Surrogate-model predictions

formula, symmetry, system, theory, result
monoclinic HfO2, P21/c, Cu at an interstitial site directly beside the Cr interstitial, ML-estimated HSE06, binding energy associated with Cr_i(-1) + Cu_i(-1) → Cr_i–Cu_i(-2) 0.5 eV
θ-Al2O3, C2/m, Nb on Al's site next to a vacancy of O, ML-predicted HSE06, fixed-charge binding energy for Nb_Al(+2) + v_O(+2) → Nb_Al–v_O(+4) -1.62 eV